A fitted model's guesses (not first-principles results).

1. Te₆₇Ge₂₆Sn₇ glass: ML-r2SCAN meta-GGA (remark: a learned potential made the glass) low-frequency dielectric constant 33.0
2. triclinic K₂U₃O₈(TeO₃)₂ (space group P1̄): ML-r2SCAN meta-GGA ε_s 12.5
3. MgNb14BPdRh3 (space group R-3m): ML-r2SCAN meta-GGA predicted E_gap 0.00 eV
4. amorphous Au84Mg16 oxide: ML-r2SCAN+rVV10 (remark: a learned potential made the glass) density ρ 8.43 g/cm^3